README: all listed values are machine-learned estimates of what the stated method would give and should not be cited as calculations or measurements. Some random noise has been added.

If ML-estimated r2SCAN is used for the VGe₂/Ge(110) interface with the C_Ge substitutional defect (remark: an idealized interface), the resulting segregation energy (best interface site versus semiconductor bulk, negative values favour pile-up) is -0.84 eV.
For the Sb_Si substitutional defect at the junction of Zr₂Ag (relaxed from COD 1509570) and Si(100) (remark: an idealized interface), the ML-estimated r2SCAN segregation energy (final minus initial energy as the dopant leaves the semiconductor interior for the best interface site) is -0.7 eV.
For reference, the ML-estimated r2SCAN segregation energy per dopant atom for the ruthenium interstitial at the interface between Hf₅Sn₃ and SiGe(110) (remark: an idealized interface) is -3.67 eV.
What does ML-estimated r2SCAN give for the best-site segregation energy of the tantalum interstitial sitting between the HfN (rock salt) film and the Si(110) surface (remark: an idealized interface)? about -2.0 eV.
